Surrogate-model predictions

CuAu-I ordered InGaAs₂ [No. 115], Sb on the Ga site complexed with Te on the As site (Sb_Ga–Te_As), ordered alloy phase by ML-predicted HSE06 (remark: shallow levels aren't counted) → trap level Et − Ev (+3/+1) 0.36 eV
garnet Y₃Al₅O₁₂ [No. 230], Br hopping between interstitial positions, 1+ charge state by ML-estimated HSE06 → migration barrier 1.1 eV
zinc-blende SiGe, As on the Si site complexed with vanadium on the Si site, ordered alloy phase by ML-predicted HSE06 → Eb (positive means attraction) for As_Si (q = +1) + vanadium_Si (q = 0) ⇌ (As_Si–vanadium_Si) (q = +1) 0.06 eV
C-type scandium sesquioxide, F on the O site complexed with N on the O site (F_O–N_O) by ML-predicted HSE06 (remark: shallow levels aren't counted) → trap level Et − Ev (-1/-2) 5.56 eV
2H-tungsten(IV) selenide, C on the W site complexed with O on the Se site (C_W–O_Se) by ML-estimated HSE06 → Eb (positive means attraction) for C_W (q = -2) + O_Se (q = 0) ⇌ (C_W–O_Se) (q = -2) 0.1 eV
cubic gallium(III) antimonide, Na on the Ga site complexed with Nb on the Ga site (Na_Ga–Nb_Ga) by ML-predicted HSE06 (remark: shallow levels aren't counted) → trap level Et − Ev (-1/-2) 0.21 eV
zinc-blende gallium monoarsenide [No. 216], Be in an interstitial position complexed with Mn in an interstitial position (Beᵢ–Mnᵢ) by ML-estimated HSE06 (remark: shallow levels aren't counted) → trap level Et − Ev (+3/+2) 0.25 eV
α-calcium difluoride, O on the F site complexed with Ti on the Ca site (O_F–Ti_Ca) by estimated HSE06 (remark: shallow levels aren't counted) → trap level Et − Ev (+3/+2) 1.21 eV
4H-carborundum, O on the C site complexed with Cu in an interstitial position (O_C–Cuᵢ) by estimated HSE06 → Eb (positive means attraction) for O_C (q = 0) + Cuᵢ (q = +1) ⇌ (O_C–Cuᵢ) (q = +1) 1.72 eV
carbon [No. 227], substitutional As complexed with substitutional Mo (As_C–Mo_C) by estimated HSE06 (remark: shallow levels aren't counted) → trap depth Ec − Et (0/-1) 1.45 eV
HfO2 [Pca21], Si on Hf's site next to interstitial Fe by ML-estimated HSE06 (remark: shallow levels aren't counted) → trap depth Ec − Et (-2/-3) 0.5 eV
zircon-type hafnium(IV) silicate [No. 141], diffusion of O-site Se via O vacancies, 2- charge state by ML-predicted HSE06 → migration barrier 4.55 eV